Output of a DFT surrogate for known or invented materials (not first-principles results).

Compound & Space group & Functional & Refractive index along the c axis at 589 nm \\
\hline
tetragonal Cd1 Se1 & P4_2/mnm & ML-r2SCAN+rVV10 shifted to the HSE06 gap & 2.63 \\
PbSe2 & C2/m & ML-r2SCAN+rVV10 shifted to the HSE06 gap & 3.91 \\